# A fitted model's guesses for materials that may not exist (not calculations)

Compound & Method & Remark & Effective work function [eV] \\
\hline
crystalline W$_{3}$IrN$_{4}$–amorphous HfO$_{2}$ interface, with 7 O/nm² at the interface & ML-r²SCAN & a learned potential made the glass; this method failed a lab check & 5.4 \\
Mg$_{3}$Ta–amorphous SiO$_{2}$ interface & ML-r²SCAN & a learned potential made the glass; this method failed a lab check & 3.3 \\
MgNi–amorphous SiO$_{2}$ interface & ML-r²SCAN & a learned potential made the glass; this method failed a lab check & 3.4 \\
Nb$_{3}$Ta–amorphous HfSiO$_{4}$ interface, with 2 O/nm² at the interface & ML-r²SCAN & a learned potential made the glass; this method failed a lab check & 4.2 \\
crystalline V$_{3}$TiNb$_{4}$–amorphous ZrO$_{2}$ interface & ML-r²SCAN & a learned potential made the glass; this method failed a lab check & 3.7 \\
Sr3Tc on amorphous HfO2 with 4.5 O/nm² between them & ML-r²SCAN & a learned potential made the glass; this method failed a lab check & 3.3 \\
AuLa on amorphous Al2O3 & ML-r²SCAN & a learned potential made the glass; this method failed a lab check & 3.4 \\
crystalline CuSn on amorphous HfSiO4 & ML-r²SCAN & a learned potential made the glass; this method failed a lab check & 4.6 \\
crystalline Zr$_{3}$PdN$_{4}$–amorphous Al$_{2}$O$_{3}$ interface, with 4.5 O/nm² at the interface & ML-r²SCAN & a learned potential made the glass; this method failed a lab check & 4.8 \\
largely disordered Ca–amorphous SiO$_{2}$ interface & ML-r²SCAN & a learned potential made the glass; this method failed a lab check & 2.9 \\
crystalline TaZr–amorphous HfO$_{2}$ interface & ML-r²SCAN & a learned potential made the glass; this method failed a lab check & 3.6 \\
Bi3Pt on amorphous HfO2 with 7 O/nm² between them & ML-r²SCAN & a learned potential made the glass; this method failed a lab check & 5.2 \\
Ta$_{3}$Ir–amorphous Al$_{2}$O$_{3}$ interface & ML-r²SCAN & a learned potential made the glass; this method failed a lab check & 3.9 \\
CuOs–amorphous SiO$_{2}$ interface & ML-r²SCAN & a learned potential made the glass; this method failed a lab check & 4.1 \\
CoV on amorphous Al2O3 & ML-r²SCAN & a learned potential made the glass; this method failed a lab check & 4.0 \\
Zr$_{3}$Sr–amorphous HfO$_{2}$ interface & ML-r²SCAN & a learned potential made the glass; this method failed a lab check & 3.2 \\
Ag3Sn on amorphous ZrO2 & ML-r²SCAN & a learned potential made the glass; this method failed a lab check & 4.2 \\
PdSi on amorphous HfO2 & ML-r²SCAN & a learned potential made the glass; this method failed a lab check & 4.0 \\
largely disordered ZrRu on amorphous Al2O3 with 4.5 O/nm² between them & ML-r²SCAN & a learned potential made the glass; this method failed a lab check & 3.9 \\
CaN–amorphous ZrO$_{2}$ interface & ML-r²SCAN & a learned potential made the glass; this method failed a lab check & 3.6 \\
crystalline Mo$_{3}$WC$_{4}$–amorphous HfO$_{2}$ interface, with 4.5 O/nm² at the interface & ML-r²SCAN & a learned potential made the glass; this method failed a lab check & 4.4 \\
crystalline MoScC$_{2}$–amorphous Al$_{2}$O$_{3}$ interface & ML-r²SCAN & a learned potential made the glass; this method failed a lab check & 4.0 \\
Ni$_{3}$Zr–amorphous SiO$_{2}$ interface & ML-r²SCAN & a learned potential made the glass; this method failed a lab check & 4.0 \\
crystalline Nb$_{3}$TiN$_{4}$–amorphous Al$_{2}$O$_{3}$ interface, with 2 O/nm² at the interface & ML-r²SCAN & a learned potential made the glass; this method failed a lab check & 4.6 \\